{"compound": "ZnMgSe (Zn fraction 0.6875)/In0.0625Al0.6875Ga0.25Sb heterojunction on a (001) GaAs substrate", "method": "ML-HSE06 + spin-orbit coupling", "remark": "this method failed a lab check", "electron barrier from the first layer into the second [eV]": -0.02}
{"compound": "AlGaAs (Al fraction 0.5625)/InP heterojunction on a (110) InP substrate", "method": "ML-HSE06 + spin-orbit coupling", "remark": "this method failed a lab check", "electron barrier from the first layer into the second [eV]": -0.30}
{"compound": "In0.25Al0.0625Ga0.6875As0.5P0.5/GaAsSb (Sb fraction 0.0625) heterojunction on a (001) AlP0.625Sb0.375 substrate", "method": "ML-HSE06 + spin-orbit coupling", "remark": "this method failed a lab check", "electron barrier from the first layer into the second [eV]": -0.18}
{"compound": "GaAs0.625P0.125Sb0.25/InP on Si0.5Ge0.5(001)", "method": "ML-HSE06 + spin-orbit coupling", "remark": "this method failed a lab check", "electron barrier from the first layer into the second [eV]": -0.27}
{"compound": "GeSn (Sn fraction 0.125)/SiGe (Ge fraction 0.6875) heterojunction on a (001) Si0.125Ge0.875 substrate", "method": "ML-HSE06 + spin-orbit coupling", "remark": "this method failed a lab check", "electron barrier from the first layer into the second [eV]": -0.03}
{"compound": "GaAsSb (Sb fraction 0.0625)/Ge heterojunction on a (001) Si0.59Ge0.41 substrate", "method": "ML-HSE06 + spin-orbit coupling", "remark": "this method failed a lab check", "electron barrier from the first layer into the second [eV]": 0.08}
{"compound": "Al0.75Ga0.25P0.25Sb0.75/InGaAs (In fraction 0.875) heterojunction on a (110) InP substrate", "method": "ML-HSE06 + spin-orbit coupling", "remark": "this method failed a lab check", "electron barrier from the first layer into the second [eV]": -0.89}
{"compound": "Cd0.9375Mg0.0625S/Ge0.875Sn0.125 on Si0.03125Ge0.96875(110)", "method": "ML-HSE06 + spin-orbit coupling", "remark": "this method failed a lab check", "electron barrier from the first layer into the second [eV]": 0.20}
{"compound": "Cd0.375Mg0.625S0.1875Te0.8125/MgTe heterojunction on a (110) CdTe substrate", "method": "ML-HSE06 + spin-orbit coupling", "remark": "this method failed a lab check", "electron barrier from the first layer into the second [eV]": 0.79}
{"compound": "InGaSb (In fraction 0.125)/InAs heterojunction on a (110) InSb substrate", "method": "ML-HSE06 + spin-orbit coupling", "remark": "this method failed a lab check", "electron barrier from the first layer into the second [eV]": -0.67}
{"compound": "AlP/AlGaP (Al fraction 0.375) heterojunction on a (001) Al0.5625Ga0.4375P substrate", "method": "ML-HSE06 + spin-orbit coupling", "remark": "this method failed a lab check", "electron barrier from the first layer into the second [eV]": 0.38}
{"compound": "SiGe (Ge fraction 0.28125)/SiGe (Ge fraction 0.875) heterojunction on a (001) Sn0.25Ge0.75 substrate", "method": "ML-HSE06 + spin-orbit coupling", "remark": "this method failed a lab check", "electron barrier from the first layer into the second [eV]": 0.43}
{"compound": "In0.1875Al0.8125Sb/In0.0625Ga0.9375As0.0625Sb0.9375 on GaSb(001)", "method": "ML-HSE06 + spin-orbit coupling", "remark": "this method failed a lab check", "electron barrier from the first layer into the second [eV]": -0.57}
{"compound": "InGaAs (In fraction 0.75)/GaAsP (P fraction 0.125) heterojunction on a (001) InP substrate", "method": "ML-HSE06 + spin-orbit coupling", "remark": "this method failed a lab check", "electron barrier from the first layer into the second [eV]": 0.39}
{"compound": "CdSSe (Se fraction 0.8125)/CdMgSe (Cd fraction 0.3125) heterojunction on a (001) ZnS0.0625Te0.9375 substrate", "method": "ML-HSE06 + spin-orbit coupling", "remark": "this method failed a lab check", "electron barrier from the first layer into the second [eV]": 0.80}
{"compound": "GaAsSb (Sb fraction 0.125)/In0.125Al0.6875Ga0.1875As heterojunction on a (001) In0.4375Ga0.5625P substrate", "method": "ML-HSE06 + spin-orbit coupling", "remark": "this method failed a lab check", "electron barrier from the first layer into the second [eV]": 0.24}